Surrogate-model predictions

monoclinic hafnia, Cu–S defect pair (Cu_Hf–S_O) by surrogate HSE06 → association energy for Cu_Hf^{-1} + S_O^{+2} → (Cu_Hf-S_O)^{+1} (energy released on pairing) 3.76 eV
beta-gallium(III) oxide (C2/m), B–K defect pair (B_Ga–K_i) by estimated HSE06 → association energy for Fermi level at the host's own trapped hole's level (energy released on pairing) 0.11 eV
diamond cubic silicon, Cr–H defect pair (Cr_i–H_i) by surrogate HSE06 → association energy for Cr_i^{+1} + H_i^{-1} → (Cr_i-H_i)^{0} (energy released on pairing) 1.61 eV
c-indium(III) oxide, Be–F defect pair (Be_In–F_O) by surrogate HSE06 → association energy for neutral defects (energy released on pairing) 2.36 eV